Approximate values from a learned model (not calculations):

Task: estimate the ML-r2SCAN result for a (001) slab of Sr₂AgZnN (strontium silver zinc nitride) in #11.
Answer: surface energy per unit area 0.58 J m⁻²

Task: estimate the ML-r2SCAN result for the (010) surface of TmYB2O6 in P-1 (remark: 4f levels left out).
Answer: ionization energy 6.74 eV

Task: estimate the ML-HSE06 + spin-orbit coupling result for the interface of In₀.₆₂₅Ga₀.₃₇₅As₀.₉₃₇₅P₀.₀₆₂₅ with Ge₀.₇₁₈₇₅Si₀.₂₈₁₂₅, (001) orientation, at the in-plane lattice constant of Ge (remark: this method failed a lab check).
Answer: valence band lineup (In₀.₆₂₅Ga₀.₃₇₅As₀.₉₃₇₅P₀.₀₆₂₅ measured from Si₀.₂₈₁₂₅Ge₀.₇₁₈₇₅) -0.16 eV

Task: estimate the ML-r2SCAN result for RbCeBS₄ in #11.
Answer: hole effective mass mp* 1.27 mₑ